Estimated by a model fitted to DFT

Compound  Method  Remark  Work of separation W_sep [J m-2]
Zr(0001) on Ti-ended Ti2GaC(0001) (211 MAX structure)  ML-predicted r²SCAN+rVV10  this method has passed no lab check, and failed one on pairs that react  4.07
In (001) (I4/mmm) on top of Ag2BaGeS4 (100) (I-42m)  ML-predicted r²SCAN+rVV10  this method failed a lab check: work of separation  0.52
YNi2 (100) (Fd-3m) on top of BaTiO3 (100) (P4mm)  ML-predicted r²SCAN+rVV10  this method failed a lab check: work of separation  2.62
Pnma MgB4(100) on F-43m GaSb(111)B  ML-predicted r²SCAN+rVV10  -  1.14
Zr2InN (0001) (P63/mmc) on top of Ti3AlC (110) (Pm-3m)  ML-predicted r²SCAN+rVV10  -  4.41
Fd-3m LaRh2(110) on Fd-3m Si(110)  ML-predicted r²SCAN+rVV10  this method failed a lab check: work of separation  3.72
R-3m KPrO2(10-14) on P-3m1 Mg3Nb6O11(11-20)  ML-predicted r²SCAN+rVV10  -  1.17
ScGe2 (021) (Cmcm) on top of BaB2Se6 (001) (Cmce)  ML-predicted r²SCAN+rVV10  this method failed a lab check: work of separation  0.44
Pt2Si (112) (I4/mmm) on top of Pt2Ge (10-11) (P-62m)  ML-predicted r²SCAN+rVV10  -  2.84
Ag (111) (Fm-3m) on top of Er2O2Se (01-11) (P-3m1)  ML-predicted r²SCAN+rVV10  this method failed a lab check: work of separation  0.84
BaBr2 (101) (Pnma) on top of MgV2O6 (10-1) (C2/m)  ML-predicted r²SCAN+rVV10  -  0.37
TaN (10-10) (P-6m2) on top of CeO2 (111) (Fm-3m)  ML-predicted r²SCAN+rVV10  this method failed a lab check: work of separation  1.3
AlP (110) (F-43m) on top of LiCoO2 (10-14) (R-3m)  ML-predicted r²SCAN+rVV10  -  1.19
I4/mmm Mn2Au(110) on P63/mmc PdTe(10-10)  ML-predicted r²SCAN+rVV10  -  1.55
MgMoN2 (10-10) (P63/mmc) on top of Cu2O (111) (Pn-3m)  ML-predicted r²SCAN+rVV10  -  1.61
Cr2AlC (0001) (P63/mmc) on top of K2SnCl6 (100) (Fm-3m)  ML-predicted r²SCAN+rVV10  this method failed a lab check: work of separation  0.62
I4/m Ti4O5(101) on R-3m NaHF2(01-12)  ML-predicted r²SCAN+rVV10  this method failed a lab check: work of separation  1.14
Sr2Nb5O9 (001) (P4/mmm) on top of In (101) (I4/mmm)  ML-predicted r²SCAN+rVV10  -  0.91
V (100) (Im-3m) on top of Zn2SnO4 (010) (Imma) [spinel (110)]  ML-predicted r²SCAN+rVV10  this method failed a lab check: work of separation  4.24
InGaAs2 (100) (P-4m2) [zincblende (110)] on top of GaSb (100) (F-43m)  ML-predicted r²SCAN+rVV10  -  1.06
MgTe (11-20) (P63mc) on top of ZnO (11-20) (P63mc)  ML-predicted r²SCAN+rVV10  -  0.97
R3m MoS2(0001) on R-3 ZnPdF6(0001)  ML-predicted r²SCAN+rVV10  -  0.42
Ir(111) on MoB(110) (α-MoB structure)  ML-predicted r²SCAN+rVV10  this method has passed no lab check, and failed one on pairs that react  4.57
P63/mmc ZrNi3(10-10) on Cmce Ga(111)  ML-predicted r²SCAN+rVV10  -  3.23
CoGa3 (100) (P42/mnm) on top of Co2Al9 (001) (P21/c)  ML-predicted r²SCAN+rVV10  -  3.17
Pt (111) (Fm-3m) on top of Ta3N5 (001) (Cmcm)  ML-predicted r²SCAN+rVV10  this method failed a lab check: work of separation  2.14
PtSi (101) (Pnma) on top of CaIn2P2 (10-10) (P63/mmc)  ML-predicted r²SCAN+rVV10  this method failed a lab check: work of separation  1.05
R-3m Bi4Se3(0001) on P-3m1 Ge2Sb2Te5(0001)  ML-predicted r²SCAN+rVV10  this method failed a lab check: work of separation  0.39
Li2CN2 (101) (I4/mmm) on top of RhF3 (01-12) (R-3c)  ML-predicted r²SCAN+rVV10  -  1.37
Fm-3m Cu(111) on Pbcn W2C(101)  ML-predicted r²SCAN+rVV10  -  3.59
P63/mmc Dy(0001) on I41/amd MoB(001)  ML-predicted r²SCAN+rVV10  -  3.78
Ta2C (01-11) (P-3m1) on top of Gd2O3 (110) (Ia-3)  ML-predicted r²SCAN+rVV10  this method failed a lab check: work of separation  2.42